# A fitted model's guesses for materials that may not exist (not simulated directly)

Calculations on Ta11Ti7Si4C6 (space group Fmmm) with ML-r2SCAN meta-GGA yield an interband ε2 (1.5 eV) of 27.1.
With ML-r2SCAN meta-GGA, we obtain for La2PtAu3In4 (space group P-4m2) an interband ε2 (1.5 eV) of 19.5.
With ML-r2SCAN meta-GGA, we obtain for La2Co4InMg (space group P-3m1) an interband ε2 (1.5 eV) of 23.4.
With ML-r2SCAN meta-GGA, we obtain for VNi5Pt6 (space group Cmmm) an interband ε2 (1.5 eV) of 44.3.
Calculations on Y2Mg14Al5Zn11 (space group C2/m) with ML-r2SCAN meta-GGA yield an interband ε2 (1.5 eV) of 47.8.
Calculations on Ni2Zr3Te6 (space group C2/m) with ML-r²SCAN+rVV10 yield an interband ε2 (1.5 eV) of 15.0.
Calculations on MgIrAu2 (space group R-3m) with ML-r2SCAN meta-GGA yield an interband ε2 (1.5 eV) of 23.6.
With ML-r2SCAN meta-GGA, we obtain for La2MgPd4Sn3 (space group P-4m2) an interband ε2 (1.5 eV) of 15.1.
Calculations on Ti4NbCN4 (space group I4/mmm) with ML-r2SCAN meta-GGA yield an interband ε2 (1.5 eV) of 4.99.
With ML-r2SCAN meta-GGA, we obtain for CaLa3 (space group R-3m) an interband ε2 (1.5 eV) of 28.7.
Calculations on Cs3Ti (space group P6_3/mmc) with ML-r2SCAN meta-GGA yield an interband ε2 (1.5 eV) of 9.3.
With ML-r2SCAN meta-GGA, we obtain for Sr2Ag4In5 (space group Immm) an interband ε2 (1.5 eV) of 27.0.
With ML-r²SCAN+rVV10, we obtain for Sr2CaSbAs2 (space group Amm2) an interband ε2 (1.5 eV) of 4.11.
Calculations on La2CuAl3 (space group P6_3/mmc) with ML-r2SCAN meta-GGA yield an interband ε2 (1.5 eV) of 32.0.
Calculations on MgGeBi2 (space group Immm) with ML-r²SCAN+rVV10 yield an interband ε2 (1.5 eV) of 30.0.
Calculations on Cu4GeAs10 (space group R3m) with ML-r2SCAN meta-GGA yield an interband ε2 (1.5 eV) of 13.6.